# Properties predicted by machine learning for known or invented materials (not simulated directly)

In₂Sc₃Zr₄Hf₂S₁₁ [C2/c, No. 15] by ML-HSE => estimated band gap 0.00 eV
Mo₃Mn gate on amorphous Al₂O₃, interfacial oxygen 2 nm⁻² by ML-r²SCAN (remark: a learned potential made the glass; this method failed a lab check) => WF_eff 4.18 eV
melt-quenched amorphous Ge₆S₅₈Sb₃₆ by ML-r2SCAN+D3 (remark: a learned potential made the glass) => energy of formation (E_form) -0.22 eV atom⁻¹
tetragonal IrO₂(101) covered by cubic Li(110), fit 4 by ML-r2SCAN+rVV10 (remark: this method failed a lab check) => work of separation W_sep 3.61 J m-2
SrAgScSe3 [P21/m], Ag on Sr's site by ML-HSE (remark: further charges may be stable) => acceptor ionization energy (0/-) 0.00 eV
Zn4Cu4Sb [Im-3] by ML-r²SCAN => plasma frequency 5.41 eV
Pr₃LaNa₄Se₈ [R-3m, No. 166], (10-14)-oriented surface, from the bulk band edges by ML-r2SCAN+rVV10 (remark: 4f levels left out) => valence band maximum below the vacuum level 5.21 eV
Rh₅AsSi [P4/mmm, No. 123], (112)-oriented surface by ML-r²SCAN => surface energy per unit area 1.76 J m-2